Formula	Symmetry	Method	Result
Ra3SrY8Cu4O20	Pm	ML-r2SCAN	estimated gap slope with log volume -0.54 eV
AlSb/AlxGa1−xSb (x = 0.125) heterostructure grown on InP(001)	-	ML-HSE06 with spin–orbit coupling	estimated first layer's gap 1.10 eV